Machine-learning estimates, not calculations

With surrogate HSE06, we obtain for Sc in place of one Si atom beside a Cl_O substitution in ZrSiO4 (I41/amd) an association energy for Cl_O(-1) + Sc_Si(-1) → Cl_O–Sc_Si(-2) of 0.06 eV. With estimated HSE06, we obtain for the 1NN complex of a single K interstitial with substitutional Mn on the Zr site in monoclinic ZrO2 an association energy for Mn_Zr(-2) + K_i(0) → Mn_Zr–K_i(-2) of 1.09 eV. Calculations on a complex of the Ti_Si substitutional defect and a single Be interstitial at nearest-neighbour separation in hafnon, HfSiO4 with ML-HSE06 yield an energy released by the reaction Ti_Si(-2) + Be_i(0) → Ti_Si–Be_i(-2) of 1.08 eV. Calculations on a nearest-neighbor pair of a vacant O site and Ta at an Al site in theta-Al2O3 (C2/m) with ML-predicted HSE06 yield a binding energy in the neutral charge state of 1.26 eV. Calculations on the 1NN complex of a single Ga atom replacing C with one Mg atom in place of a host C atom in 4H-SiC (P63mc) with ML-HSE06 yield a pair binding energy (Ga_C(0) + Mg_C(+2) → Ga_C–Mg_C(+2)) of 1.37 eV. Calculations on Sn on Si's site next to a vacancy of Si in α-quartz SiO2 with estimated HSE06 yield a binding energy of the pair in charge state -2 of 1.91 eV. Calculations on the first-neighbour pair formed by one In atom in place of a host Hf atom and one La atom in place of a host Hf atom in monoclinic HfO2 (P21/c) with surrogate HSE06 yield a complex binding energy, In_Hf(0) + La_Hf(0) → In_Hf–La_Hf(0) of 1.25 eV. Calculations on one Zr atom in place of a host Sn atom and a single Ni interstitial side by side in rutile SnO2 with surrogate HSE06 yield a binding energy of the +1 complex of 0.21 eV. Calculations on substitutional Hf on the Ga sublattice beside B replacing a Ga atom in wurtzite GaN (P63mc) with ML-HSE06 yield a binding energy (positive if they attract) (B_Ga(0) + Hf_Ga(+1) → B_Ga–Hf_Ga(+1)) of 0.16 eV. Calculations on a complex of a C atom occupying a N site and F replacing a N atom in h-BN (P63/mmc) with ML-predicted HSE06 yield a binding energy (positive if they attract) (C_N(-1) + F_N(+2) → C_N–F_N(+1)) of 2.88 eV. Calculations on F on O's site next to interstitial vanadium (V, which isn't a vacancy) in MgO (Fm-3m) with ML-predicted hybrid DFT (HSE06) yield a complex binding energy (positive = bound) for F_O⁺¹ + vanadiumᵢ⁺² → (F_O–vanadiumᵢ)⁺³ of -0.84 eV. Calculations on Re in place of one In atom beside Lu substituting for In in zinc-blende InP (F-43m) with ML-predicted HSE06 yield a reaction energy gain for Lu_In(0) + Re_In(0) → Lu_In–Re_In(0) of 0.07 eV. With ML-predicted HSE06, we obtain for one H atom in an interstitial position and an extra Li atom between lattice sites side by side in In0.5Ga0.5As, with In and Ga in alternate (001) planes (the real alloy is mostly random) a binding energy with pair and constituents neutral of 0.03 eV. Calculations on Hf at an Al site paired with Te at an As site in zinc-blende AlAs (F-43m) with ML-predicted HSE06 yield a binding energy evaluated at the conduction band's bottom of 0.36 eV. With estimated HSE06, we obtain for P on the N site paired with S on the N site in wurtzite AlN (P63mc) a binding energy for P_N(0) + S_N(0) → P_N–S_N(0) of 0.03 eV. With ML-estimated HSE06, we obtain for interstitial Cr next to interstitial F in cubic BAs (F-43m) a pair binding energy at total charge -1 of 0.49 eV. With ML-estimated HSE06, we obtain for a complex of a vacancy left by a missing Ga atom and S occupying one P site at nearest-neighbour separation in zinc-blende GaP a pair binding energy at total charge -2 of 1.77 eV. Calculations on an interstitial vanadium atom next to substitutional nitrogen in cubic diamond (carbon) with estimated HSE06 hybrid DFT yield an E$_{bind}$ (energy cost of separating the pair) for N$_{\mathrm{C}}^{•}$ + vanadium$_{\mathrm{i}}^{•}$ ⇌ (N$_{\mathrm{C}}$-vanadium$_{\mathrm{i}}$)$^{••}$ of 0.6 eV. Calculations on a nearest-neighbor pair of germanium in place of one lanthanum atom and substitutional arsenic on the oxygen sublattice in hexagonal La2O3 (P-3m1) with surrogate HSE06 yield a defect-pair binding energy for As_O(-1) + Ge_La(-1) → As_O–Ge_La(-2) of 1.18 eV. With ML-predicted HSE06, we obtain for interstitial Be directly beside the B_Si substitutional defect in β-Si3N4 an equilibrium binding energy at the valence band's top of 1.61 eV. Calculations on the V_O-Li_i complex in cubic Sc2O3 with ML-predicted HSE06 yield a neutral complex dissociation energy of 1.25 eV. Calculations on the first-neighbour pair formed by C on the O sublattice and Cd substituting for La in rhombohedral LaAlO3 with surrogate HSE06 yield a complex binding energy for total charge -2 of 0.31 eV. Calculations on the nearest-neighbour configuration of substitutional P on the S site and an interstitial Na atom in tungstenite (WS2) (P63/mmc) with ML-estimated HSE06 yield a neutral binding energy of 1.98 eV. Calculations on an oxygen interstitial beside iron on the hafnium site in HfZrO4 (Pc) (an ordered alloy) with surrogate HSE06 yield a fixed-charge binding energy (q = 0) of 0.56 eV. With ML-estimated HSE06, we obtain for a complex of one Ga atom in place of a host Si atom and O at a site normally held by Ge at nearest-neighbour separation in zinc-blende SiGe (F-43m) (an ordered alloy) a binding energy (positive if they attract) (Ga_Si(-1) + O_Ge(+2) → Ga_Si–O_Ge(+1)) of 1.39 eV. Calculations on the Y_Ga-Zr_Zn pair in crystalline InGaZnO4, with Ga and Zn ordered in rows with estimated HSE06 yield a binding energy (positive if they attract) (between neutral defects) of 0.15 eV. Calculations on Hf on Mo's site next to Zn on Mo's site in 2H-MoS2 (P63/mmc) with surrogate HSE06 yield a binding energy at E_F = the conduction band's bottom of -1.38 eV. Calculations on the Sn_Zn-Zn_O complex in wurtzite ZnO (P63mc) with ML-estimated HSE06 yield a pair binding energy (Sn_Zn(+1) + Zn_O(0) + e⁻ → Sn_Zn–Zn_O(0)) of 1.38 eV. With ML-predicted HSE06, we obtain for a complex of Lu replacing an In atom and S in place of one O atom in c-In2O3 a binding energy when E_F lies at the conduction band's bottom of -0.22 eV. With estimated HSE06, we obtain for a Te_Si substitution next to a Be atom at an interstitial site in silicon a neutral complex dissociation energy of 0.77 eV. With ML-estimated HSE06, we obtain for a nearest-neighbor pair of a Mn_i interstitial and an extra, interstitial Cu atom in zinc-blende CdTe a binding energy for Cu_i(+1) + Mn_i(+1) → Cu_i–Mn_i(+2) of -0.07 eV. Calculations on the Ca_Ti-La_Ti pair in anatase TiO2 (I41/amd) with surrogate HSE06 yield a Fermi-level-dependent binding energy at the host's own trapped hole's level of -0.15 eV.